# Properties predicted by machine learning for materials that may not exist

1. Rh₃PdSn [C2/m, monoclinic]: ML-r²SCAN bulk modulus B 211 GPa
2. K3Sc3ZrSe8 [R-3m], (10-14) surface, from the bulk band edges: ML-r²SCAN+rVV10 electron affinity (EA) 3.55 eV